Hf2NiGe2 (C2/m), (010) surface by ML-r²SCAN → r²SCAN adsorption energy of H -1.12 eV
Au₇Ca₂(101) surface (Cmcm, No. 63) by an ML model of the study of adsorption in HSE06 (starting from r2SCAN's structures) → ΔE_C* (HSE06) 4.03 eV